Estimates, from a fitted model

For each compound: ML-estimated bulk modulus B [gigapascals]; ML-estimated linear thermal expansion coefficient [ppm/°C]; ML-estimated polycrystalline shear modulus [GPa]; ML-estimated thermal conductivity [W/(m K)]
Li2.25NiP0.75Si2 68, 15, 42.9, 22
Pt8MgO7 237, 5.9, 56, 24
LaSeO4Cl 57, 15, 26.1, 2.1
Sr2CaCu2(GdO4)2 112, 13, 66, 2.7
Pd0.3Cu0.7 155, 15, 47.5, 220
Pd(RuSb3)4 107, 10, 55, 2.8
Ba2CaCu2Fe2O8 100, 12, 53, 3.2
NiZn3MnO6 178, 11, 66, 2.4